Estimated by a model fitted to DFT

According to surrogate r2SCAN+rVV10, a film of SrMg(100) on ZnCr2O4(100) (remark: this method failed a lab check: work of separation) has a work of separation per unit area of 3.6 J/m2. At the surrogate r2SCAN+rVV10 level, a film of TiRu(100) on Ti5Si3(0001) shows a work of separation per unit area of 4.42 J/m2. At the surrogate r2SCAN+rVV10 level, a film of DyH2(110) on LaMg(100) shows a work of separation per unit area of 1.4 J/m2. According to surrogate r2SCAN+rVV10, a film of AlSb(100) on InP(110) has a work of separation per unit area of 1.39 J/m2. According to surrogate r2SCAN+rVV10, a film of TmMg(110) on polar orthorhombic ZrO2(210) (remark: this method failed a lab check: work of separation) has a work of separation per unit area of 1.99 J/m2. According to surrogate r2SCAN+rVV10, a film of HgCdTe2(001) [zincblende (100)] on RuSi(100) has a work of separation per unit area of 1.22 J/m2. At the surrogate r2SCAN+rVV10 level, a film of NiGe(101) on Co2MnSi(111) shows a work of separation per unit area of 4.06 J/m2. According to surrogate r2SCAN+rVV10, a film of NbTe4(111) on ThTe(111) has a work of separation per unit area of 2.62 J/m2. At the surrogate r2SCAN+rVV10 level, a film of In(001) on GeSe(100) (remark: this method failed a lab check: work of separation) shows a work of separation per unit area of 0.51 J/m2. According to surrogate r2SCAN+rVV10, a film of V3Sb(110) on Re(0001) has a work of separation per unit area of 5.6 J/m2. According to surrogate r2SCAN+rVV10, a film of Hf2S(10-12) on V(100) has a work of separation per unit area of 3.63 J/m2. According to surrogate r2SCAN+rVV10, a film of cubic La(100) on Pd2Si(11-21) has a work of separation per unit area of 2.82 J/m2.